Estimated by a model fitted to DFT

ML-estimated HSE06 gives the N_O-Y_In complex in bixbyite In2O3 (remark: shallow levels aren't counted) a transition level above valence band (+1/0) of 1.72 eV.

ML-estimated HSE06 predicts that one P atom in place of a host Hf atom as a nearest neighbour of one Sn atom in place of a host Hf atom in monoclinic HfO2 (remark: shallow levels aren't counted) has a E(-3/-5) − E_VBM of 5.42 eV.

ML-predicted HSE06 predicts that the first-neighbour pair formed by one H atom in an interstitial position and one In atom in place of a host Al atom in α-Al2O3 (remark: shallow levels aren't counted) has a ε(+1/-1) referenced to the valence band edge of 5.28 eV.

estimated HSE06 predicts that the nearest-neighbour pair of Mn substituting for In and In at a site normally held by P in zinc-blende InP [F-43m] (remark: shallow levels aren't counted) has a +2/+1 charge-state transition energy above the VBM of 0.04 eV.

ML-estimated HSE06 predicts that Ti on Zr's site next to interstitial Cu in HfZrO4 [Pc] (an ordered alloy) (remark: shallow levels aren't counted) has a location of ε(-1/-2) above the valence band edge of 5.09 eV.

ML-HSE06 gives the first-neighbour pair formed by H on the Si sublattice and the Cu_i defect in 3C-SiC [F-43m] (remark: shallow levels aren't counted) a ε(0/-1) − E_V of 1.96 eV.

surrogate HSE06 predicts that As on N's site next to interstitial K in wurtzite AlN (remark: shallow levels aren't counted) has a ε(+4/+3) above the valence band maximum of 0.13 eV.

ML-estimated HSE06 predicts that an extra H atom between lattice sites in the first coordination shell of substitutional Ba on the Zr site in monoclinic ZrO2 (remark: shallow levels aren't counted) has a thermodynamic +2/+1 level above the valence band of 0.52 eV.

ML-predicted HSE06 predicts that Mn at a site normally held by Sn paired with Si occupying one Sn site at nearest-neighbour distance in rutile SnO2 (remark: shallow levels aren't counted) has a +1/0 charge-state transition energy above the VBM of 1.13 eV.

surrogate HSE06 gives the Cu_i defect in the first coordination shell of an extra Cu atom between lattice sites in α-quartz SiO2 (remark: shallow levels aren't counted) a position of the +3/+2 level above the VBM of 0.9 eV.

ML-predicted HSE06 predicts that one N atom in an interstitial position with Sn substituting for Ga as its nearest neighbour in wurtzite GaN (remark: shallow levels aren't counted) has a +2/+1 thermodynamic level (from VBM) of 1.15 eV.

ML-predicted HSE06 predicts that As on the Ga sublattice and one Re atom in place of a host Ga atom on neighbouring sites in zinc-blende GaAs (remark: shallow levels aren't counted) has a location of ε(0/-1) above the valence band edge of 1.28 eV.

ML-predicted HSE06 gives a nearest-neighbor pair of Te substituting for Ge and a S atom occupying a Ge site in diamond-cubic Ge [Fd-3m] (remark: shallow levels aren't counted) a thermodynamic +2/0 level above the valence band of 0.65 eV.

surrogate HSE06 gives Ta on Zn's site next to interstitial Fe in zinc-blende ZnTe (remark: shallow levels aren't counted) a ε(0/-1) referenced to the valence band edge of 1.86 eV.

ML-estimated HSE06 predicts that a vacancy of Zn next to interstitial Cl in wurtzite ZnO (remark: shallow levels aren't counted) has a ε(+1/0) referenced to the valence band edge of 0.37 eV.

ML-HSE06 predicts that the first-neighbour pair formed by Zn at a site normally held by Se and C on the Zn sublattice in sphalerite ZnSe (remark: shallow levels aren't counted) has a ε(0/-1) − E_V of 2.19 eV.

ML-estimated HSE06 gives As on O's site next to As on Si's site in zircon-type HfSiO4 (remark: shallow levels aren't counted) a thermodynamic 0/-2 level above the valence band of 5.11 eV.

ML-estimated HSE06 predicts that Nb substituting for Y next to substitutional Ge on the Y site in cubic Y2O3 [Ia-3] (remark: shallow levels aren't counted) has a ε(+1/0) − E_V of 3.79 eV.

surrogate HSE06 predicts that a single Ge atom replacing W in the first coordination shell of one Lu atom in place of a host W atom in 2H-WSe2 [P63/mmc] (remark: shallow levels aren't counted) has a ε(+1/0) above the valence band maximum of 0.05 eV.

ML-predicted HSE06 predicts that a Te_O substitution next to a H_i interstitial in β-Ga2O3 (remark: shallow levels aren't counted) has a transition level above valence band (+5/+3) of 0.63 eV.

ML-HSE06 gives a Sc atom occupying a B site beside a C atom occupying a B site in zinc-blende BAs (remark: shallow levels aren't counted) a transition level above valence band (0/-1) of 1.59 eV.

ML-estimated HSE06 gives the C_O-W_Be pair in wurtzite BeO (remark: shallow levels aren't counted) a +1/0 ionization level above the VBM of 4.08 eV.

surrogate HSE06 predicts that the Pt_C-Sn_C complex in diamond (C) (remark: shallow levels aren't counted) has a -1/-2 level relative to the VBM of 4.35 eV.

ML-estimated HSE06 gives Sc at a site normally held by Ge with one P atom in place of a host Ge atom as its nearest neighbour in hexagonal GeO2 (remark: shallow levels aren't counted) a location of ε(+2/+1) above the valence band edge of 0.31 eV.

ML-estimated HSE06 gives silicon substituting for tin next to a vacant oxygen site in litharge-type SnO (remark: shallow levels aren't counted) a transition level above valence band (+2/0) of 0.38 eV.

ML-HSE06 predicts that the Li_Ca-Si_F pair in fluorite CaF2 (remark: shallow levels aren't counted) has a 0/-1 level relative to the VBM of 5.48 eV.

ML-HSE06 gives Se on S's site next to interstitial vanadium (V, which isn't a vacancy) in 2H-MoS2 [P63/mmc] (remark: shallow levels aren't counted) an E(+1/0) - E_VBM of 1.23 eV.

ML-HSE06 gives an empty O lattice site as a nearest neighbour of the F interstitial in ceria (CeO2) [Fm-3m] (remark: shallow levels aren't counted) a ε(+2/+1) above the valence band maximum of 0.57 eV.

ML-estimated HSE06 predicts that As on B's site next to interstitial H in c-BN (remark: shallow levels aren't counted) has a transition level for +1/0 relative to the VBM of 4.74 eV.

surrogate HSE06 predicts that Nb occupying one W site and the Ga_W substitutional defect on neighbouring sites in 2H-WS2 [P63/mmc] (remark: shallow levels aren't counted) has a transition level above valence band (0/-1) of 0.07 eV.

ML-estimated HSE06 predicts that a complex of Ca replacing a La atom and an O interstitial in hexagonal La2O3 [P-3m1] (remark: shallow levels aren't counted) has a thermodynamic charge transition level (+1/-1) from the valence band of 1.04 eV.

ML-HSE06 gives the Na-on-Zn substitution directly beside As at a site normally held by In in InGaZnO4 [P2/m] (an ordered alloy) (remark: shallow levels aren't counted) a (+1/-1) level measured from the valence band maximum of 2.82 eV.